Estimates from a network trained on simulations for materials that may not exist (not simulated directly).

ML-r2SCAN run on glassy 72SrO-28SiO2 (mol%) (remark: a learned potential made the glass) finished: formation energy = -3.1 eV/atom
ML-PBEsol run on AlInBi2As2Se2 (space group Cm, no. 8) finished: shear modulus G = 14 GPa
ML-r2SCAN run on SrAg5Sc4 (space group P4/mmm, no. 123) finished: estimated band gap Eg = 0.0 eV
ML-HSE06+D3 run on InSbSiSe5 (space group P21/c), neutral Se vacancy, Se-rich finished: defect formation enthalpy ΔHf = 1.7 eV